Approximate values: calculated results with some random noise added.

Result for B in a void on the film side of the a-Ti₀.₅₀(Si,Ge)0.50/Si₀.₅Ge₀.₅ interface (sample 16, site 3, coordinated by 3 Ti, 4 Ge and 1 Si), approximate HSE06 (Ansatz, unrelaxed) level, shift of the electron barrier: -0.2 eV.
In the approximate HSE06+SOC description of the In-doped a-Ti₀.₅₀Si₀.₅₀/Si contact (wide sample 4, dopant on Si site 5 in plane 1, coordination: 3 Ti + 2 Si), the shift of the electron barrier is about 0.03 eV.
Within approximate HSE06, the transition level above valence band (+1/0) for the complex formed by B-site Be and B-site Si in hexagonal BN comes to about 0.54 eV.
Approximate r2SCAN puts the top of the highest hop in which the guest moves for diffusion of Se-site Cl via Se vacancies in bulk 2H-WSe₂ (q = +1) at 2.7 eV.
The predicted migration barrier (along [0 1 0]) for Kᵢ migration in ordered crystalline InGaZnO₄ (q = +1) (remark: r2SCAN's barrier changed by -0.36 eV from the smaller supercell to the larger, so it may not be converged in the cell's size; In r2SCAN a form with the displaced host atom further from the guest, or the host further rearranged, lies up to 0.2 eV below the lowest compact form), using approximate HSE06, is about 1.1 eV.
Estimated unrelaxed work of separation for FeRu on amorphous Al2O3 (remark: a learned potential made the glass) (approximate r2SCAN): about 1.79 J/m².
According to approximate HSE06, the transition level above valence band (+4/+3) for N on O's site next to interstitial F in monoclinic HfO2 (P21/c) (remark: N_O–F_i(+4) can rearrange into a lower defect; the host may rearrange around N_O–F_i(+4); N_O–F_i(+3) can rearrange into a lower defect; the host may rearrange around N_O–F_i(+3); N_O–F_i can rearrange into a lower defect) equals about 1.22 eV.
Approximate HSE06+SOC hole barrier from the first layer into the second for the junction between Ge and Al₀.₈₇₅In₀.₁₂₅P, strained to Ge (110): about 1.58 eV.
If approximate r2SCAN is used for N migration by the vacancy mechanism in ZnS (F-43m, zinc-blende, on S's site, paired with a vacancy of S, charge -1) (remark: The lowest form's or the saddle's largest moves, in the smaller cell and then in HSE06, add up to over 0.8 Å, so HSE06's value is less sure), the resulting top of the highest hop in which the guest moves is 3.3 eV.
Applied to Te solute in Pd at 700 K, approximate r2SCAN gives the segregation energy at the deepest site as -1.3 eV.
The entry for Im3̄m Mo(110)/F4̄3m ErAuSn(110) (remark: this method failed a lab check: a barrier's change between two metals on one substrate; 4f levels left out) records the approximate r2SCAN+rVV10 with HSE06 band edges hole barrier as -0.22 eV.
For ZrZn on CdS(0001) (remark: this method failed its lab check), approximate r2SCAN with HSE06 band edges gives the hole barrier as 1.7 eV.
The energy relative to the main interface site (in place of As, in the first atomic layer of Al0.25Ga0.75As) that approximate r2SCAN assigns to substitutional P on the As site at the Al₀.₂₅Ga₀.₇₅As/GaAs(001) interface (1.56×10¹⁴ per cm²) is 0.01 eV.
Next is the complex formed by Ti-site Al and Ti-site Mg in tetragonal SrTiO₃ (I4/mcm) (remark: sensitive to the host's soft mode; the perfect host can distort, which the reference lacks), where approximate HSE06 puts the transition level below conduction band (-1/-3) at about 2.4 eV.
For the electron barrier from the lower sheet into the upper of 1L-MgAl₂Se₄/1L-SnS, approximate r2SCAN+rVV10 with HSE06 band edges yields 0.07 eV.
We report the approximate r2SCAN migration barrier (within the (0 0 1) plane) for Clᵢ migration in ordered zinc blende InGaAs₂ (q = +1) as about 1.6 eV.
For reference, the approximate r2SCAN+rVV10 with HSE06 band edges electron barrier for the Al₃Sc(111)/LiCl(001) interface is about 3.12 eV.
When Al in place of Ge or Si at the interface of Si0.5Ge0.5 on Si(110) (1.19×10¹⁴ per cm²) (remark: the alloy is an ordered stand-in) is treated with approximate r2SCAN, the segregation energy (from the interior of Si) is about -0.28 eV.
